## SiAs (2L)
ML-r2SCAN+rVV10 results
remark: this method failed a lab check
work of separation: 0.257 J/m²

## Nb$_2$NS$_2$ (2L)
ML-r2SCAN+rVV10 results
remark: this method failed a lab check
work of separation: 0.369 J/m²

## NpScTe$_6$ (2L)
ML-r2SCAN+rVV10 results
remark: this method failed a lab check
work of separation: 0.378 J/m²

## bilayer NiP4N2H8O4
ML-r2SCAN+rVV10 results
remark: this method failed a lab check
work of separation: 0.253 J/m²